Surrogate-model predictions

| compound | theory | remark | ideal work of separation [J m-2] |
|---|---|---|---|
| niobium nitride (100) (Fm-3m) grown on YAg (110) (Pm-3m) | ML-estimated r2SCAN+rVV10 | - | 2.13 |
| Cu3Al (100) (Pmmn) grown on magnesium diboride (10-10) (P6/mmm) | ML-estimated r2SCAN+rVV10 | - | 3.06 |
| aluminum phosphate (10-10) (P3121) grown on iron diselenide (010) (Pnnm) | ML-estimated r2SCAN+rVV10 | - | 0.68 |
| Ba4Sb2O (001) (I4/mmm) grown on Ca4As2O (001) (I4/mmm) | ML-estimated r2SCAN+rVV10 | - | 0.5 |
| platinum (111) (Fm-3m) grown on CsS (010) (Immm) | ML-estimated r2SCAN+rVV10 | this method failed a lab check: work of separation | 1.4 |
| SrSn (001) (Cmcm) grown on cadmium telluride (110) (F-43m) | ML-estimated r2SCAN+rVV10 | this method failed a lab check: work of separation | 0.65 |
| titanium disilicide (001) (Fddd) grown on niobium disilicide (0001) (P6222) | ML-estimated r2SCAN+rVV10 | - | 4.73 |
| PtSn (10-11) (P63/mmc) grown on K2PtS2 (011) (Immm) | ML-estimated r2SCAN+rVV10 | this method failed a lab check: work of separation | 0.86 |
| sodium fluoride (110)/tantalum (110) interface | ML-estimated r2SCAN+rVV10 | this method failed a lab check: a work of adhesion's change between two substrates | 1.02 |
| Pd13Te3 (100) (Fd-3m) grown on thorium monophosphide (100) (Fm-3m) | ML-estimated r2SCAN+rVV10 | - | 2.78 |
| tungsten (110) (Im-3m) grown on nickel carbide (10-14) (R-3c) | ML-estimated r2SCAN+rVV10 | - | 5.02 |
| zirconium monotelluride (10-10) (P-6m2) grown on tungsten (110) (Im-3m) | ML-estimated r2SCAN+rVV10 | - | 1.83 |
| NbIr (110) (P4/mmm) grown on NaHoS2 (10-14) (R-3m) | ML-estimated r2SCAN+rVV10 | this method failed a lab check: work of separation | 1.78 |
| titanium diboride (0001) (P6/mmm) grown on nickel carbide (01-12) (R-3c) | ML-estimated r2SCAN+rVV10 | - | 5.49 |
| indium monosulfide (100) (Pnnm) grown on silicon disulfide (010) (Ibam) | ML-estimated r2SCAN+rVV10 | - | 0.16 |
| ZrIr3 (111) (Pm-3m) grown on ZnO2H2 (010) (P212121) | ML-estimated r2SCAN+rVV10 | this method failed a lab check: work of separation | 1.82 |
| Pd7Se4 (010) (P21212) grown on calcium magnesium nitride (10-11) (P-3m1) | ML-estimated r2SCAN+rVV10 | this method failed a lab check: work of separation | 1.55 |
| Fm-3m Cs2SnCl6(111) on P21/m V2O5(001) | ML-estimated r2SCAN+rVV10 | - | 0.22 |
| Fd-3m YRh2(100) on Fm-3m Ni(110) | ML-estimated r2SCAN+rVV10 | - | 3.4 |
| thulium nitride (100) (Fm-3m) grown on actinium oxychloride (001) (P4/nmm) | ML-estimated r2SCAN+rVV10 | - | 0.37 |
| LaRh (010) (Cmcm) grown on calcium zirconate (010) (Pnma) | ML-estimated r2SCAN+rVV10 | this method failed a lab check: work of separation | 2.19 |
| ZrPtGe (001) (Pnma) grown on thorium monophosphide (100) (Fm-3m) | ML-estimated r2SCAN+rVV10 | - | 2.39 |
| tungsten (100) (Im-3m) grown on bismuth (0001) (R-3m) | ML-estimated r2SCAN+rVV10 | - | 2.39 |
| I4/m Hf5Te4(110) on Cmc21 Rb2Se3(010) | ML-estimated r2SCAN+rVV10 | this method failed a lab check: work of separation | 0.49 |
| LuPd (100) (Pm-3m) grown on YPt3 (111) (Pm-3m) | ML-estimated r2SCAN+rVV10 | - | 3.83 |
| thorium oxyselenide (001) (P4/nmm) grown on lanthanum oxytelluride (102) (I4/mmm) | ML-estimated r2SCAN+rVV10 | - | 0.55 |
| I4/mmm Y2BiO2(101) on R3m InSe(0001) | ML-estimated r2SCAN+rVV10 | this method failed a lab check: work of separation | 0.56 |
| LuPd (110) (Pm-3m) grown on Mo3B2 (100) (P4/mbm) | ML-estimated r2SCAN+rVV10 | - | 3.39 |
| Fm-3m Pd(100) on R-3 Pd20Te7(01-12) | ML-estimated r2SCAN+rVV10 | - | 2.84 |
| Cu3Sn (001) (Pmmn) grown on osmium (0001) (P63/mmc) | ML-estimated r2SCAN+rVV10 | - | 3.46 |
| Ta6S (001) (C2/c) grown on platinum ditelluride (0001) (P-3m1) | ML-estimated r2SCAN+rVV10 | - | 2.55 |
| copper (100) (Fm-3m) grown on rubidium oxide (111) (Fm-3m) | ML-estimated r2SCAN+rVV10 | this method failed a lab check: work of separation | 0.53 |